Estimated by a model fitted to DFT

| Crystal | Theory | Remark | Work of separation [J/m²] |
|---|---|---|---|
| Cmcm BaPd(010) on P4/mmm BaNb7O9(001) | ML-estimated r2SCAN+rVV10 | - | 0.94 |
| sulvanite-type Cu3VSe4(110)/monoclinic LaTaO4(100) interface | ML-estimated r2SCAN+rVV10 | - | 0.79 |
| bcc Na(110)/marcasite-type NiSb2(110) interface | ML-estimated r2SCAN+rVV10 | - | 1.3 |
| cubic Ca3BiN(100)/cubic BaZrO3(100) interface | ML-estimated r2SCAN+rVV10 | - | 1.87 |
| B2 HoRh(111)/hexagonal AuSn(10-11) interface | ML-estimated r2SCAN+rVV10 | - | 2.85 |
| cubic SrMg(110)/tetragonal CuInSe2(101) interface | ML-estimated r2SCAN+rVV10 | this method failed a lab check: work of separation | 1.68 |
| P63/mmc PtSb(10-10) on P63/mmc LaSeF(10-14) | ML-estimated r2SCAN+rVV10 | this method failed a lab check: work of separation | 0.64 |
| tetragonal FePd(101)/hexagonal TiSe(10-10) interface | ML-estimated r2SCAN+rVV10 | - | 1.9 |